- GaNiLiBr₆ [P312, No. 149]: ML-hybrid DFT (HSE06) predicted band gap 3.4 eV
- Al₀.₉Ga₀.₁O₁.₂₉N₀.₁₄/GaN heterojunction: ML-r2SCAN with hybrid band edges (remark: a learned potential made the glass; this method failed a lab check) electron barrier 2.1 eV
- InAlAs (In content 75%)/InGaSb (In content 43.75%) on a (001) GaSb substrate: ML-HSE06+SOC (remark: this method failed a lab check) hole barrier from the first layer into the second -0.8 eV
- Sn₇Ga₈CoF₄₀ [C2, No. 5]: ML-DFT (r2SCAN) bulk modulus 30 GPa
- fcc rhodium, Ge at infinite dilution: ML-DFT (r2SCAN) heat of solution from its element -0.8 eV
- Pd3Zn3Si [R-3m]: ML-DFT (r2SCAN) bulk modulus 141 GPa
- Ru₈Sb [P3̄m1, No. 164]: ML-DFT (r2SCAN) shear modulus 144 GPa
- La6Ge4Sb8Pd3 [P31m]: ML-r2SCAN+rVV10 predicted band gap 0.0 eV
- Sr₂OGeN₂ [R3̄m, No. 166], native strontium interstitial (Srᵢ), under the most favorable growth conditions for the defect: ML-r2SCAN with HSE06 band edges (remark: further charges may be stable) formation energy with Fermi level in mid gap 3.8 eV
- (110)-oriented Al₂LaN₃ surface [Cmc2₁, No. 36]: ML-DFT (r2SCAN) surface energy 1.4 J/m2
- InP/InAsP (P content 56.25%) on a (110) In₀.₉₃₇₅Ga₀.₀₆₂₅P substrate: ML-HSE06+SOC (remark: this method failed a lab check) electron barrier from the first layer into the second -0.2 eV
- silicon lanthanum titanium oxynitride glass (La/(Si+La+Ti) = 0.16, Ti/(Si+La+Ti) = 0.04, N/(N+O) = 0.33): ML-DFT (r2SCAN) (remark: a learned potential made the glass) predicted gap with tail states 2.5 eV